ScPt2TiGe (space group I-4m2, #119) by ML-r2SCAN => elastic constant (C44) 33.8 GPa
Sc3Ru4Ga (space group R-3m, #166) by ML-r2SCAN => elastic constant (C44) 62.9 GPa
Ag2Sn7 (space group Pmm2, #25) by ML-r2SCAN => elastic constant (C44) 14.3 GPa
TiHf2B4 (space group Immm, #71) by ML-r2SCAN => elastic constant (C44) 216.0 GPa